glassy B–Nb–Si–O (17.1 at.% B, 12 at.% Nb, 5.1 at.% Si and 65.8 at.% O); ML-DFT-r2SCAN (remark: a learned potential made the glass); static dielectric constant: 8.4
amorphous Y71B15W14 oxide; ML-DFT-r2SCAN (remark: a learned potential made the glass); static dielectric constant: 16.6
glassy InAsSe (atomic ratio In:As:Se = 10:21:69); ML-DFT-r2SCAN (remark: a learned potential made the glass); static dielectric constant: 13.3
glassy Hf–Al–Zr–O (21.7 at.% Hf, 9.8 at.% Al, 3.5 at.% Zr and 65 at.% O); ML-DFT-r2SCAN (remark: a learned potential made the glass); static dielectric constant: 17.0
glassy SiTeSe (atomic ratio Si:Te:Se = 56:8:36); ML-DFT-r2SCAN (remark: a learned potential made the glass); static dielectric constant: 9.3
amorphous Zr68Si32 oxide; ML-DFT-r2SCAN (remark: a learned potential made the glass); static dielectric constant: 15.3
glassy Zn31Mg19O50; ML-DFT-r2SCAN (remark: a learned potential made the glass); static dielectric constant: 11.0
glassy Ta–W–Al–Nb–O (9.4 at.% Ta, 9.1 at.% W, 7.3 at.% Al, 3.5 at.% Nb and 70.6 at.% O); ML-DFT-r2SCAN (remark: a learned potential made the glass); static dielectric constant: 11.2
amorphous Ga53Nb28Al19 oxide; ML-DFT-r2SCAN (remark: a learned potential made the glass); static dielectric constant: 13.0
amorphous Si48W34B18 oxide; ML-DFT-r2SCAN (remark: a learned potential made the glass); static dielectric constant: 5.63
amorphous Mg93Hf4Ta3 oxide; ML-DFT-r2SCAN (remark: a learned potential made the glass); static dielectric constant: 11.1
glassy Ta–Zr–Si–O (18.2 at.% Ta, 9.4 at.% Zr, 2.7 at.% Si and 69.7 at.% O); ML-DFT-r2SCAN (remark: a learned potential made the glass); static dielectric constant: 17.7
glassy SnSe9; ML-DFT-r2SCAN (remark: a learned potential made the glass); static dielectric constant: 9.3
amorphous SiO2-TiO2-Li2O (molar ratio 92.4:6.1:1.5); ML-DFT-r2SCAN (remark: a learned potential made the glass); static dielectric constant: 4.17
glassy In–Mg–O (23.4 at.% In, 20.8 at.% Mg and 55.8 at.% O); ML-DFT-r2SCAN (remark: a learned potential made the glass); static dielectric constant: 13.5
glassy Hf18.3Ti11.7Si3.3O66.7; ML-DFT-r2SCAN (remark: a learned potential made the glass); static dielectric constant: 19.4
glassy TaSiS (atomic ratio Ta:Si:S = 13:45:42); ML-DFT-r2SCAN (remark: a learned potential made the glass); static dielectric constant: 9.7
glassy Nb24Ti5.3O70.7; ML-DFT-r2SCAN (remark: a learned potential made the glass); static dielectric constant: 25.6
amorphous W80Co20 oxynitride with 50% N; ML-DFT-r2SCAN (remark: a learned potential made the glass); static dielectric constant: 17.8
non-crystalline GaGeAs (atomic ratio Ga:Ge:As = 72:20:8); ML-DFT-r2SCAN (remark: a learned potential made the glass); static dielectric constant: 20.4
amorphous Se38Zn22S30Te10; ML-DFT-r2SCAN (remark: a learned potential made the glass); static dielectric constant: 12.6
glassy SiSeS (atomic ratio Si:Se:S = 21:50:29); ML-DFT-r2SCAN (remark: a learned potential made the glass); static dielectric constant: 5.57
amorphous Si47Ta32Zr13Al8 oxynitride with 16% N; ML-DFT-r2SCAN (remark: a learned potential made the glass); static dielectric constant: 10.3
glassy Si–Al–Ca–O (25.8 at.% Si, 6.7 at.% Al, 2.8 at.% Ca and 64.6 at.% O); ML-DFT-r2SCAN (remark: a learned potential made the glass); static dielectric constant: 5.01
glassy Nb–Ge–O–N (20.7 at.% Nb, 13.8 at.% Ge, 37.3 at.% O and 28.1 at.% N); ML-DFT-r2SCAN (remark: a learned potential made the glass); static dielectric constant: 20.3
glassy Al–Hf–Si–O–N (17.8 at.% Al, 11.6 at.% Hf, 9.3 at.% Si, 47.2 at.% O and 14.1 at.% N); ML-DFT-r2SCAN (remark: a learned potential made the glass); static dielectric constant: 11.4
glassy Te–Ta–Si–Al–O (17 at.% Te, 6.9 at.% Ta, 5.9 at.% Si, 2.9 at.% Al and 67.3 at.% O); ML-DFT-r2SCAN (remark: a learned potential made the glass); static dielectric constant: 14.6
amorphous Zr82La18 oxide; ML-DFT-r2SCAN (remark: a learned potential made the glass); static dielectric constant: 24.3
glassy SiCN:H (59 at.% Si, 15 at.% C, 20 at.% N and 6 at.% H, mass density 2.283 g cm⁻³); ML-DFT-r2SCAN (remark: a learned potential made the glass); static dielectric constant: 12.6
glassy Ge16Ti8Te8Hf1.3O66.7; ML-DFT-r2SCAN (remark: a learned potential made the glass); static dielectric constant: 12.4
glassy Hf29.1Sc5.1O65.8; ML-DFT-r2SCAN (remark: a learned potential made the glass); static dielectric constant: 19.4
amorphous Hf68Nb23Bi9 oxide; ML-DFT-r2SCAN (remark: a learned potential made the glass); static dielectric constant: 20.9